Learned estimates of DFT results for possibly hypothetical materials.

Formula, Space group, Method, Unscreened plasma frequency [eV]
orthorhombic ordered Zr₀.₂₅Ti₀.₇₅N, #65, ML-DFT-r2SCAN, 7.1
hexagonal Sc₂AlInCu₆Ag, #186, ML-DFT-r2SCAN, 3.7
monoclinic TaZnC₃, #14, ML-DFT-r2SCAN, 3.0
orthorhombic Ba₂Ac₄In₃Ir₂Rh₃, #70, ML-DFT-r2SCAN, 2.2
hexagonal ScPdSi, #189, ML-DFT-r2SCAN, 3.6
hexagonal Sc₂Os₃Al, #194, ML-DFT-r2SCAN, 3.2
orthorhombic Y₄PtCu₂Al, #65, ML-DFT-r2SCAN, 3.6
tetragonal PdCrSe₃, #129, ML-r²SCAN+rVV10, 3.0